Estimated by a model fitted to DFT

With surrogate r2SCAN+rVV10, we obtain for I4/mmm MoSi2(001) on P4/nmm LaOCl(001) (remark: this method failed a lab check: work of separation) a work of separation of 0.3 J/m². With surrogate r2SCAN+rVV10, we obtain for a hexagonal close-packed Os(10$\bar{1}$0)/orthorhombic CaSnO$_{3}$(010) stack (remark: this method failed a lab check: work of separation) a work of separation of 2.2 J/m². With surrogate r2SCAN+rVV10, we obtain for a CuAu-type NbIr(100)/hexagonal CdS(10$\bar{1}$0) stack (remark: this method failed a lab check: work of separation) a work of separation of 2 J/m². Calculations on Rh(001) on Mo-ended SrMoO3(001) (cubic perovskite structure) with surrogate r2SCAN+rVV10 (remark: this method has passed no lab check, and failed one on pairs that react) yield a work of separation of 3 J/m². With surrogate r2SCAN+rVV10, we obtain for a cubic PrB$_{6}$(111)/rhombohedral CaSnF$_{6}$(01$\bar{1}$2) stack (remark: this method failed a lab check: work of separation) a work of separation of 0.9 J/m². Calculations on a cubic LaH$_{2}$(110)/MgCu2-type NdPt$_{2}$(110) stack with surrogate r2SCAN+rVV10 yield a work of separation of 2.4 J/m². Calculations on P6/mmm LaGa2(10-11) on Cc Cu2GeS3(010) with surrogate r2SCAN+rVV10 (remark: this method failed a lab check: work of separation) yield a work of separation of 1.5 J/m². Calculations on a cubic SrTl(100)/cubic Co$_{2}$MnSi(110) stack with surrogate r2SCAN+rVV10 yield a work of separation of 2.1 J/m².